Estimated by a model fitted to DFT

When P42/mnm MnF2(110) on F-43m ZnSe(110) is calculated with estimated r2SCAN+rVV10, the W_sep is 0.3 J/m2.
We ran estimated r2SCAN+rVV10 on the ZnTe (110) (F-43m)/Ag2SeO4 (011) (Fddd) interface and found that its W_sep is 0.8 J/m2.
When P-3m1 BaMg2P2(0001) on I4/mcm TlInTe2(100) is calculated with estimated r2SCAN+rVV10, the W_sep is 0.4 J/m2.
We ran estimated r2SCAN+rVV10 on Ag (111) on an YAlO3 (010) (orthorhombic perovskite type) substrate (remark: this method failed a lab check: a work of adhesion's change between two substrates) and found that its W_sep is 1.4 J/m2.
We ran estimated r2SCAN+rVV10 on the TiRe (110) (Pm-3m)/LaPt2 (110) (Fd-3m) interface and found that its W_sep is 3.9 J/m2.
When the TaS2 (0001) (P6_3/mmc)/SrSn (111) (Cmcm) interface is calculated with estimated r2SCAN+rVV10, the W_sep is 1.3 J/m2.
We ran estimated r2SCAN+rVV10 on the MoSi2 (001) (I4/mmm)/Ti4O5 (001) (I4/m) interface and found that its W_sep is 2.3 J/m2.
When the Ni3Sn4 (001) (C2/m)/TaSi2 (0001) (P6_422) interface is calculated with estimated r2SCAN+rVV10, the W_sep is 2.8 J/m2.
When Cmcm ScGe(111) on Pm-3m MgPd(110) is calculated with estimated r2SCAN+rVV10, the W_sep is 2.1 J/m2.
When the Co (0001) (P6_3/mmc)/In2Si2O7 (110) (C2/m) interface is calculated with estimated r2SCAN+rVV10 (remark: this method failed a lab check: work of separation), the W_sep is 1.5 J/m2.
When Pm-3m PrHg(110) on P-4m2 Si3Ge(112) [diamond structure (110)] is calculated with estimated r2SCAN+rVV10 (remark: this method failed a lab check: work of separation), the W_sep is 2.4 J/m2.
When Fm-3m VH2(111) on P63/mmc Re(0001) is calculated with estimated r2SCAN+rVV10, the W_sep is 4 J/m2.
We ran estimated r2SCAN+rVV10 on the Bi4Se3 (0001) (R-3m)/Ag3PS4 (010) (Pmn2_1) interface (remark: this method failed a lab check: work of separation) and found that its W_sep is 0.4 J/m2.
We ran estimated r2SCAN+rVV10 on Pnma Cr3C2(001) on Fm-3m Au(110) and found that its W_sep is 3.1 J/m2.
When Ibam V6Si5(011) on P-421c Pd4Se(110) is calculated with estimated r2SCAN+rVV10, the W_sep is 4 J/m2.
We ran estimated r2SCAN+rVV10 on the Cu (110) (Fm-3m)/KAs (001) (P2_12_12_1) interface (remark: this method failed a lab check: work of separation) and found that its W_sep is 0.9 J/m2.
When the TaN (100) (Fm-3m)/La2BiO2 (103) (I4/mmm) interface is calculated with estimated r2SCAN+rVV10, the W_sep is 1.5 J/m2.
We ran estimated r2SCAN+rVV10 on the YInO3 (10-10) (P6_3cm)/CdSe (100) (F-43m) interface and found that its W_sep is 1.1 J/m2.
When the CoSn (20-21) (P6/mmm)/FePt (101) (P4/mmm) interface is calculated with estimated r2SCAN+rVV10, the W_sep is 3.1 J/m2.
When P21/m Ir4Si5(10-1) on P42/nmc HfO2(101) is calculated with estimated r2SCAN+rVV10 (remark: this method failed a lab check: work of separation), the W_sep is 1.4 J/m2.
When the MnIr (110) (P4/mmm)/Zr3AlN (001) (Cmcm) interface is calculated with estimated r2SCAN+rVV10, the W_sep is 3.9 J/m2.
When the HfIr3 (100) (Pm-3m)/YPt2 (110) (Fd-3m) interface is calculated with estimated r2SCAN+rVV10, the W_sep is 4 J/m2.
We ran estimated r2SCAN+rVV10 on the YbIn (100) (Pm-3m)/TiGa3 (112) (I4/mmm) interface and found that its W_sep is 2.1 J/m2.
When the NiB (111) (Cmcm)/ZnSiN2 (100) (Pna2_1) interface is calculated with estimated r2SCAN+rVV10 (remark: this method failed a lab check: work of separation), the W_sep is 2.4 J/m2.